# Output of a DFT surrogate for materials that may not exist

When the (01-12) surface of MgGeS2 [R-3m] is calculated with ML-r2SCAN, the E_surf is 0.32 J m⁻².
When the (111) surface of AlReNiPd [Pmmm] is calculated with ML-r2SCAN, the E_surf is 2.09 J m⁻².
We ran ML-r2SCAN on the (201) face of LaEr4Mn6Be12Si11 [C2/m] and found that its E_surf is 1.66 J m⁻².
We ran ML-r2SCAN on the (100) face of YCuSe2 [Pnma] and found that its E_surf is 0.46 J m⁻².
When the (20-21) surface of PaZr2 [P-6m2] is calculated with ML-r2SCAN, the E_surf is 1.72 J m⁻².
When the (11-20) face of Sc5RhIr4 [R3m] is calculated with ML-r2SCAN, the E_surf is 1.97 J m⁻².
When the (010) surface of NaSi2N3 [Cmc21] is calculated with ML-r²SCAN+rVV10, the E_surf is 1.99 J m⁻².
When the (112) surface of MoNb11N6 [Immm] is calculated with ML-r2SCAN, the E_surf is 2.56 J m⁻².
When the (001) face of Cs3RbHf2Te6 [C2/m] is calculated with ML-r2SCAN, the E_surf is 0.26 J m⁻².
We ran ML-r²SCAN+rVV10 on the (10-12) surface of Y3BiN2 [P63/mmc] and found that its E_surf is 1.28 J m⁻².
When the (001) face of K2MgGeTeS3 [Cm] is calculated with ML-r²SCAN+rVV10, the E_surf is 0.37 J m⁻².
When the (114) surface of Ca8HfTi7O24 [I4/m] is calculated with ML-r2SCAN, the E_surf is 1.27 J m⁻².
We ran ML-r2SCAN on the (011) face of Au5Al4 [Immm] and found that its E_surf is 0.92 J m⁻².
When the (10-11) face of Hf2Zr3Ti6V4W5 [P63/mmc] is calculated with ML-r2SCAN, the E_surf is 2.39 J m⁻².
When the (001) surface of ScGeNbO6 [Pbca] is calculated with ML-r2SCAN, the E_surf is 1.07 J m⁻².
We ran ML-r2SCAN on the (103) face of niobium disilicide (NbSi2) [I4/mmm] and found that its E_surf is 1.94 J m⁻².
We ran ML-r²SCAN+rVV10 on the (112) surface of PbNOF5 [P1] and found that its E_surf is 0.26 J m⁻².
When the (3-2-11) face of Sc7AlPd15Pt36 [P-3] is calculated with ML-r2SCAN, the E_surf is 1.78 J m⁻².
We ran ML-r2SCAN on the (131) face of calcium metasilicate (CaSiO3) [Cmcm] and found that its E_surf is 0.73 J m⁻².
When the (100) face of GaTe7 [P-43m] is calculated with ML-r2SCAN, the E_surf is 0.11 J m⁻².
We ran ML-r2SCAN on the (110) surface of Li2SnF6 [P42/mnm] and found that its E_surf is 0.39 J m⁻².
We ran ML-r2SCAN on the (001) surface of ZrNb5C4 [C2/m] and found that its E_surf is 2.73 J m⁻².
When the (02-21) face of CoRuRh2 [R-3m] is calculated with ML-r2SCAN, the E_surf is 2.40 J m⁻².
When the (101) surface of ErCoAl3 [Pnma] is calculated with ML-r2SCAN, the E_surf is 1.61 J m⁻².